# Properties predicted by machine learning for known or invented materials (not simulated directly)

ML-r2SCAN+rVV10 gives BaBi2Se4 (space group Cccm) a Poisson ratio (ν) of 0.30.
ML-DFT-r2SCAN gives orthorhombic Nb₅VPb₅ (space group I222, no. 23) a Fermi-level spin polarization magnitude of 1 %.